Estimates from a network trained on simulations (not first-principles results).

Calculations on Pm-3m FeCo(110) on P4/mmm TiAlN2(001) [rock salt (100)] with ML-r2SCAN+rVV10 (remark: this method failed a lab check) yield a work of separation per unit area of 3.0 J/m².
With ML-r2SCAN+rVV10, we obtain for F-43m GaAs(110) on I41/amd TbVO4(100) (remark: this method failed a lab check) a work of separation per unit area of 0.6 J/m².
Calculations on a Ge2Sb2Te5(0001) [P-3m1]/SnSe(100) [Pnma] stack with ML-r2SCAN+rVV10 (remark: this method failed a lab check) yield a work of separation per unit area of 0.4 J/m².
Calculations on P213 CoSi(100) on Fm-3m ZrO2(110) with ML-r2SCAN+rVV10 (remark: this method failed a lab check) yield a work of separation per unit area of 1.7 J/m².
Calculations on a TaC(100) [Fm-3m]/Ba2Bi2O5(10-1) [P2_1/c] stack with ML-r2SCAN+rVV10 (remark: this method failed a lab check) yield a work of separation per unit area of 0.9 J/m².
With ML-r2SCAN+rVV10, we obtain for a SnWO4(010) [Pnna]/ZrTe(10-11) [P-6m2] stack (remark: this method failed a lab check) a work of separation per unit area of 1.6 J/m².
With ML-r2SCAN+rVV10, we obtain for a Mg3Nb6O11(01-12) [P-3m1]/RbO(011) [Immm] stack (remark: this method failed a lab check) a work of separation per unit area of 0.8 J/m².
Calculations on a Lu2Sn2O7(110) [Fd-3m]/HfS3(001) [P2_1/m] stack with ML-r2SCAN+rVV10 (remark: this method failed a lab check) yield a work of separation per unit area of 0.3 J/m².
With ML-r2SCAN+rVV10, we obtain for P4/mbm Nb3B2(110) on P21/c MoO2(010), fit 2 (remark: this method failed a lab check) a work of separation per unit area of 3.6 J/m².
Calculations on a CsBr(110) [Pm-3m]/Ge(110) [Fd-3m] stack with ML-r2SCAN+rVV10 (remark: this method failed a lab check) yield a work of separation per unit area of 0.3 J/m².
With ML-r2SCAN+rVV10, we obtain for a Co(10-10) [P6_3/mmc]/ZnGeO3(0001) [R-3] stack, fit 2 (remark: this method failed a lab check) a work of separation per unit area of 1.4 J/m².
Calculations on a MgBr2(0001) [P-3m1]/AlInP2(001) [P-4m2] [zincblende (100)] stack with ML-r2SCAN+rVV10 (remark: this method failed a lab check) yield a work of separation per unit area of 0.2 J/m².
Calculations on Fm-3m Rb2Se(111) on P63/mmc MoS2(0001) with ML-r2SCAN+rVV10 (remark: this method failed a lab check) yield a work of separation per unit area of 0.3 J/m².
With ML-r2SCAN+rVV10, we obtain for a Ba3As2O8(01-12) [R-3m]/AlP(110) [F-43m] stack (remark: this method failed a lab check) a work of separation per unit area of 1.1 J/m².
With ML-r2SCAN+rVV10, we obtain for a CdS(110) [F-43m]/SrCuAs(0001) [P6_3/mmc] stack (remark: this method failed a lab check) a work of separation per unit area of 1.1 J/m².
Calculations on a SrNiF6(11-20) [R-3m]/W(111) [Im-3m] stack with ML-r2SCAN+rVV10 (remark: this method failed a lab check) yield a work of separation per unit area of 3.6 J/m².
With ML-r2SCAN+rVV10, we obtain for a Zr2Si(101) [I4/mcm]/SrTa2O6(001) [Pnma] stack (remark: this method failed a lab check) a work of separation per unit area of 1.8 J/m².
Calculations on P-3m1 Co2AlSi2(11-20) on R-3c Al2O3(01-12) with ML-r2SCAN+rVV10 (remark: this method failed a lab check) yield a work of separation per unit area of 1.2 J/m².
With ML-r2SCAN+rVV10, we obtain for a TaSb2(001) [C2/m]/CuInS2(110) [I-42d] stack (remark: this method failed a lab check) a work of separation per unit area of 1.9 J/m².
With ML-r2SCAN+rVV10, we obtain for F-43m HfPdSn(110) on R-3c Al2O3(01-12), fit 2 (remark: this method failed a lab check) a work of separation per unit area of 1.5 J/m².
Calculations on a ZnAs2(100) [P2_1/c]/P2Se3(101) [Pnma] stack with ML-r2SCAN+rVV10 (remark: this method failed a lab check) yield a work of separation per unit area of 0.4 J/m².
With ML-r2SCAN+rVV10, we obtain for P-4m2 AlInAs2(112) [zincblende (110)] on Fm-3m Li2Se(111), fit 2 (remark: this method failed a lab check) a work of separation per unit area of 0.3 J/m².
With ML-r2SCAN+rVV10, we obtain for a FeNi3(110) [Pm-3m]/Li2O(111) [Fm-3m] stack (remark: this method failed a lab check) a work of separation per unit area of 1.2 J/m².
With ML-r2SCAN+rVV10, we obtain for a LaCuO3(10-14) [R-3c]/YGe3(010) [Cmcm] stack, fit 2 (remark: this method failed a lab check) a work of separation per unit area of 5.3 J/m².
Calculations on an Ag2F(10-10) [P-3m1]/IrGe(001) [Pnma] stack, fit 2 with ML-r2SCAN+rVV10 (remark: this method failed a lab check) yield a work of separation per unit area of 1.9 J/m².
With ML-r2SCAN+rVV10, we obtain for a TaS2(0001) [P6_3/mmc]/BiAlO3(11-20) [R3c] stack (remark: this method failed a lab check) a work of separation per unit area of 0.4 J/m².
Calculations on a MoC(10-11) [P-6m2]/TaON(11-1) [P2_1/c] stack with ML-r2SCAN+rVV10 (remark: this method failed a lab check) yield a work of separation per unit area of 2.7 J/m².
With ML-r2SCAN+rVV10, we obtain for a WSe2(0001) [P6_3/mmc]/GaF3(01-12) [R-3c] stack (remark: this method failed a lab check) a work of separation per unit area of 0.2 J/m².
Calculations on a Nb2O5(100) [C2/c]/K3P(10-10) [P6_3/mmc] stack with ML-r2SCAN+rVV10 (remark: this method failed a lab check) yield a work of separation per unit area of 0.8 J/m².
Calculations on Fd-3m ZnFe2O4(100) on I41/amd TiO2(112) with ML-r2SCAN+rVV10 (remark: this method failed a lab check) yield a work of separation per unit area of 2.3 J/m².
With ML-r2SCAN+rVV10, we obtain for a Zr2InN(0001) [P6_3/mmc]/ZnS(110) [F-43m] stack, fit 3 (remark: this method failed a lab check) a work of separation per unit area of 2.6 J/m².
Calculations on a SrSnO3(001) [Pnma]/RbHoSe2(10-14) [R-3m] stack with ML-r2SCAN+rVV10 (remark: this method failed a lab check) yield a work of separation per unit area of 1.0 J/m².